Surrogate-model predictions

* wurtzite BeO, Nb on Be's site next to Ti on Be's site: surrogate HSE06 (remark: shallow levels aren't counted) (+4/+3) level measured from the valence band maximum 2.35 eV